Values estimated by a neural network.

ML-r2SCAN meta-GGA run on WMoSe4 in Ama2, neutral Se vacancy, Se-rich finished: formation energy = 3.0 eV
ML-r2SCAN meta-GGA run on MnCo2Ir in Pmmm, No. 47, neutral Co vacancy, Co-rich finished: formation energy = 1.6 eV
ML-r2SCAN meta-GGA run on ScFeBe2 in Amm2, No. 38, neutral Be vacancy, Be-rich finished: formation energy = 1.4 eV
ML-r2SCAN meta-GGA run on CaIrSn2 in Immm, No. 71, neutral Ca vacancy, Ca-rich finished: formation energy = 2.5 eV
ML-r2SCAN meta-GGA run on Mg6Bi2N in Fm-3m, neutral Bi vacancy, Bi-rich finished: formation energy = 1.5 eV
ML-r2SCAN meta-GGA run on CH8AsN3O4 in P21/c, neutral O vacancy, O-rich finished: formation energy = 1.8 eV
ML-r2SCAN meta-GGA run on Ba2SnGe3S4O6 in P-1, neutral Ba vacancy, Ba-rich finished: formation energy = 9.2 eV
ML-r2SCAN meta-GGA run on TiTa3Se6 in P6_322, No. 182, neutral Ta vacancy, Ta-rich finished: formation energy = 3.1 eV
ML-r2SCAN meta-GGA run on Y4ZnIn3Au5 in P1, No. 1, neutral Y vacancy, Y-rich finished: formation energy = 2.8 eV
ML-r²SCAN+D4 run on Sc4GeS3 in Cmmm, neutral S vacancy, S-rich finished: formation energy = 4.6 eV
ML-r²SCAN+U run on Ca2V3O8 in C2/m, No. 12, neutral O vacancy, O-rich finished: formation energy = 4.3 eV
ML-r2SCAN meta-GGA run on Ta8MnPt2C9 in I4mm, neutral Mn vacancy, Mn-rich finished: formation energy = 1.5 eV
ML-r2SCAN meta-GGA run on Be5Si3 in P-42_1m, No. 113, neutral Si vacancy, Si-rich finished: formation energy = 0.9 eV
ML-r2SCAN meta-GGA run on Ra3In2O6 in I4/mmm, No. 139, neutral O vacancy, O-rich finished: formation energy = 3.5 eV
ML-r2SCAN meta-GGA run on Zr5Al2SiN in I4/mcm, No. 140, neutral N vacancy, N-rich finished: formation energy = 4.1 eV
ML-r2SCAN meta-GGA run on ScHfMo2C4 in R3m, No. 160, neutral C vacancy, C-rich finished: formation energy = -0.3 eV
ML-r2SCAN meta-GGA run on CaFe2O4-type BaGd2O4, neutral O vacancy, O-rich finished: formation energy = 6.8 eV
ML-r2SCAN meta-GGA run on Mg8Ir2Bi3 in Cmmm, neutral Ir vacancy, Ir-rich finished: formation energy = 1.4 eV
ML-r2SCAN meta-GGA run on Cu6ScO8 in Fm-3m, No. 225, neutral O vacancy, O-rich finished: formation energy = 2.4 eV
ML-r2SCAN meta-GGA run on Mn2IrRuO8 in P1, neutral O vacancy, O-rich finished: formation energy = 2.8 eV
ML-r2SCAN meta-GGA run on Sr2IrTaS6 in C2/m, No. 12, neutral S vacancy, S-rich finished: formation energy = 2.3 eV
ML-r2SCAN meta-GGA run on BiNi8 in I4/mmm, No. 139, neutral Ni vacancy, Ni-rich finished: formation energy = 0.4 eV
ML-r²SCAN+rVV10 run on Sr3Pa2Te8 in C2/m, No. 12, neutral Sr vacancy, Sr-rich finished: formation energy = 5.5 eV
ML-r²SCAN+rVV10 run on Al2TeS2 in I4_1md, No. 109, neutral S vacancy, S-rich finished: formation energy = 3.6 eV